These calculated values have been blurred a little, so none is exact.

Q: What is the approximate r2SCAN meta-GGA dopant energy on the Si lattice site in the second Si atomic layer from the interface, relative to the primary interface site for S replacing Ge or Si at the interface between Si₀.₇₅Ge₀.₂₅ and the Si(001) substrate (1.69×10¹⁴ atoms/cm²) (remark: the alloy is an ordered stand-in)? A: 0.0 eV.
Approximate r2SCAN meta-GGA puts the metastable (+1/0) thermodynamic transition level above the valence band edge for the P_N-P_N associate in alpha-GaN at 0.40 eV.
We consider the a-ZrO₂/BiMn interface (remark: a learned potential made the glass), for which the approximate r2SCAN meta-GGA unrelaxed work of adhesion is about 0.58 J/m².
Approximate HSE06 hybrid DFT puts the (+2/0) thermodynamic transition level below the conduction band edge for the In_Zn-Hᵢ associate in zincblende ZnSe at about 0.9 eV.
